Values estimated by a neural network for materials that may not exist.

When trigonal BaPr2Sc2O7 (P3m1) is calculated with ML-DFT-r2SCAN, the hole mass is 3.0 m0. We ran ML-QSGW on tetragonal CuBe2InTe4 (I-4) and found that its predicted band gap Eg is 2.2 eV. We ran ML-DFT-HSE06 on C16H20W6N6NiO22 (P-1) and found that its predicted band gap Eg is 3.3 eV. When orthorhombic TiPt2 (Immm) is calculated with ML-DFT-r2SCAN, the G is 86 GPa. When VNi2Ga on diamond(111) is calculated with ML-r²SCAN with HSE06 band edges (remark: this method failed a lab check), the n-type SBH is 4.1 eV. When the (110) face of tetragonal NiNb2O6 (P42/mnm) (from the bulk band edges) is calculated with ML-DFT-HSE06, the E_vac − E_VBM is 8.4 eV. When amorphous Zn67W20Ir13 oxide is calculated with ML-DFT-r2SCAN (remark: a learned potential made the glass), the εs is 14. We ran ML-DFT-r2SCAN on tetragonal Al5Ge3 (I41/amd) and found that its G is 25 GPa. When amorphous SiO2/HfO2 with a mixed-oxide dipole layer (75% Cs, 25% Al) is calculated with ML-DFT-r2SCAN (remark: a learned potential made the glass; this method failed a lab check; the HfO2 is largely crystalline), the threshold voltage shift is -1.75 V. We ran ML-DFT-r2SCAN on crystalline W3TaC4/amorphous hafnium silicate, with 4.5 O/nm² at the interface (remark: a learned potential made the glass; this method failed a lab check) and found that its effective work function of the metal on the dielectric is 4.6 eV. When trigonal CeAl3Sn3Os2Au3 (P-3m1) is calculated with ML-DFT-r2SCAN, the G is 46 GPa. When amorphous La54Hf18Ta18Bi10 oxide is calculated with ML-r²SCAN+rVV10 (remark: a learned potential made the glass), the density is 7.4 g/cm^3.